Neural-network predictions for materials that may not exist (not simulated directly)

chalcopyrite MgGeSb2, N on the Sb site (N_Sb) | ML-r²SCAN+rVV10 with HSE06 band edges (remark: further charges may be stable) | (0/-) level relative to the valence band maximum: 0.75 eV
Cu3 S2 Sn2 [R-3m] | ML-r2SCAN meta-GGA | free-carrier plasma frequency: 3.70 eV
amorphous Mg54Si46 oxide | ML-HSE06 hybrid DFT (remark: a learned potential made the glass) | predicted E_gap (incl. tail states): 5.34 eV
Zr2Ga/AlGaSb2 (110) | ML-r²SCAN with HSE06 band edges (remark: this method failed a lab check) | φBn: 0.35 eV
Na1 O32 W12 Y5 [P2/m], Cl on the O site (Cl_O) | ML-HSE06 hybrid DFT (remark: further charges may be stable) | (+/0) level relative to the valence band maximum: 1.47 eV
IrC [P1], C and Ir on each other's sites, charge: 0 | ML-r2SCAN meta-GGA | formation energy of a close antisite pair: 6.01 eV
O12 P4 Th1 [P-1] | ML-r2SCAN meta-GGA (remark: without LO-TO splitting) | highest Γ-point phonon frequency: 1352 1/cm
Nb6 O11 V3 [R-3m] | ML-HSE06 hybrid DFT | optical permittivity ε_opt: 9.0